About these data: all values are estimated by a machine-learned model of the named method and are neither calculated nor measured. Some random noise has been added.

The surrogate r2SCAN+rVV10 prediction for the work of separation (relaxed, with the impurity staying on whichever surface gives the lower energy) of nickel(111) bonded to PtCoO2(01-12) with chlorine at 7.2 atoms per nm² in between (remark: this method has passed no lab check, and failed one on pairs that react) is about 0.5 J m-2.
According to surrogate HSE, the binding energy (positive if they attract) (between neutral defects) for a vacancy–Si defect pair (VZr–SiZr) in ordered Hf0.5Zr0.5O2 (Pc, chemically ordered alloy) equals 1.5 eV.
When the chromium interstitial located at the silicon(110)/Hf2Ga3 boundary (remark: an idealized interface) is treated with surrogate r²SCAN, the dopant segregation energy is -3.5 eV.
Method: surrogate r²SCAN; property: separation energy per unit area (after relaxation, impurity kept on the side that minimizes the energy); structure: palladium(111) on baddeleyite-structured zirconia(-111) with fluorine impurities at 4.5e14 cm⁻² between them (remark: not checked against measurements); value: 1.1 J m-2.
What does surrogate HSE give for the pairing energy (neutral pair from neutral constituents, positive = bound) of Bᵢ-Ga_Ge in germanium (Ge)? 1.3 eV.
The table lists the surrogate r²SCAN relaxed work of separation for the chromium(110)/VSi-terminated trivanadium silicide (001) boundary decorated with silicon at 12.2 atoms per nm² (remark: not checked against measurements) as 2.8 J m-2.
Our surrogate r²SCAN estimate of the dopant segregation energy (best interface site relative to the semiconductor interior, negative if the interface is preferred) for an extra hydrogen atom between lattice sites at the interface that silicon(111) forms with cadmium (remark: an idealized interface) is about -1.3 eV.
Property: E$_{bind}$ (positive = bound) for neutral defects; system: the Pt$_\text{i}$-Mn$_\text{i}$ complex in rutile tin dioxide (P4$_{2}$/mnm, no. 136); surrogate HSE value: 0.5 eV.
System: the Zr_i defect placed at the gadolinium monosilicide-on-germanium(001) interface (remark: an idealized interface); functional: surrogate r²SCAN; solute segregation energy (energy with the dopant at its preferred interface site less that with it in the semiconductor): about -4.3 eV.
Density functional theory with surrogate HSE puts the interstitial binding energy (relative to the existing neutral cluster and a distant neutral interstitial, positive if bound) for the Al_i defect trapped by a dopant-vacancy complex of composition Bi3V in germanium at about 2.3 eV.
For a chromium–aluminum defect pair (Cr_{Cu}–Alᵢ) in cuprite (red copper oxide), surrogate HSE gives the complex binding energy (neutral pair from neutral constituents, > 0 is attractive) as about 1.28 eV.
Surrogate r²SCAN puts the interface segregation energy for an interface between scandium monogermanide and germanium(111) containing a single niobium interstitial (remark: an idealized interface) at -2.3 eV.
